According to ML-HSE06 with spin–orbit coupling, the CdSe/AlAs1−xSbx (x = 0.5625) heterojunction, pseudomorphic on InP(110) (remark: this method failed a lab check) has a conduction-band offset (second layer minus the first layer) of 1.02 eV. According to ML-r²SCAN+rVV10, Sr(001) on Ta2O5(100) (B-type pentoxide structure) (remark: this method failed a lab check) has a work of separation W_sep of 1.54 J/m². At the ML-r²SCAN+rVV10 level, amorphous Si74P11Ta10Na5 oxide (remark: a learned potential made the glass) shows a dens. of 2.79 g/cm3. According to ML-DFT-HSE06, substitutional Zr on the Y site (Zr(Y)) in monoclinic Y2Si2O7 (yttrium disilicate) (P21/c) (remark: further charges may be stable) has a (0/+1) level relative to the valence band maximum of 5.26 eV. At the ML-r²SCAN+rVV10 level, amorphous C-Si (47 at.% Si, balance C, mass density 2.216 g cm⁻³) (remark: a learned potential made the glass) shows an energy of formation ΔE_f of 0.40 eV per atom. At the ML-r²SCAN with HSE06 band edges level, ScIn3 on AlGaN2(10-10) (remark: this method failed a lab check) shows an E_c − E_F at the interface of 1.44 eV. At the ML-DFT-r2SCAN level, a Ca contact to GaAs(100) shows a specific interfacial energy of -3.40 J/m². At the ML-DFT-HSE06 level, monoclinic SrAu2(SO4)4 (C2/m) shows a predicted band-gap energy of 3.59 eV.